# Neural-network predictions for known or invented materials (not first-principles results)

With ML-r2SCAN+rVV10, we obtain for melt-quenched amorphous P0.58Zn0.23Ga0.1Sn0.09Ox (remark: a learned potential made the glass) a per-atom formation energy of -2.21 eV/atom.

Calculations on melt-quenched amorphous Nb0.47Ge0.19Se0.18Ag0.16 with ML-r2SCAN+rVV10 (remark: a learned potential made the glass) yield a per-atom formation energy of -0.21 eV/atom.

Calculations on amorphous Ge4Se86Te10 with ML-r2SCAN+rVV10 (remark: a learned potential made the glass) yield a per-atom formation energy of 0.07 eV/atom.

Calculations on melt-quenched amorphous Sn0.87Al0.13Ox with ML-r2SCAN+rVV10 (remark: a learned potential made the glass) yield a per-atom formation energy of -1.89 eV/atom.

Calculations on amorphous zirconium-hafnium (90 at.% Zr and 10 at.% Hf) with ML-r2SCAN (remark: a learned potential made the glass) yield a per-atom formation energy of 0.13 eV/atom.

Calculations on melt-quenched amorphous Ga0.55Al0.26Ti0.12Mg0.07Ox with ML-r2SCAN+rVV10 (remark: a learned potential made the glass) yield a per-atom formation energy of -2.55 eV/atom.

With ML-r2SCAN, we obtain for a-Cu0.74Si0.26 (remark: a learned potential made the glass) a per-atom formation energy of -0.01 eV/atom.

With ML-r2SCAN+rVV10, we obtain for amorphous Te85Bi10Al5 oxide (remark: a learned potential made the glass) a per-atom formation energy of -1.20 eV/atom.

With ML-r2SCAN+rVV10, we obtain for melt-quenched amorphous Hf0.69Ta0.17Al0.14Ox (remark: a learned potential made the glass) a per-atom formation energy of -3.54 eV/atom.

Calculations on amorphous N65Ti35 oxide with ML-r2SCAN+rVV10 (remark: a learned potential made the glass) yield a per-atom formation energy of -1.88 eV/atom.

Calculations on melt-quenched amorphous La0.74Hf0.26Ox with ML-r2SCAN+rVV10 (remark: a learned potential made the glass) yield a per-atom formation energy of -3.73 eV/atom.

Calculations on melt-quenched amorphous Te0.36Se0.31Si0.21Sb0.12 with ML-r2SCAN+rVV10 (remark: a learned potential made the glass) yield a per-atom formation energy of -0.16 eV/atom.

Calculations on melt-quenched amorphous Se0.67Te0.19As0.12Ge0.02 with ML-r2SCAN+rVV10 (remark: a learned potential made the glass) yield a per-atom formation energy of 0.05 eV/atom.

Calculations on melt-quenched amorphous N0.35P0.33Al0.32 (mass density 2.473 g cm⁻³) with ML-r2SCAN+rVV10 (remark: a learned potential made the glass) yield a per-atom formation energy of -0.92 eV/atom.

With ML-r2SCAN+rVV10, we obtain for melt-quenched amorphous Sn0.71In0.13Zn0.09Ga0.07Ox (remark: a learned potential made the glass) a per-atom formation energy of -1.75 eV/atom.

With ML-r2SCAN+rVV10, we obtain for melt-quenched amorphous Zn0.6W0.23Ge0.17Ox (remark: a learned potential made the glass) a per-atom formation energy of -1.86 eV/atom.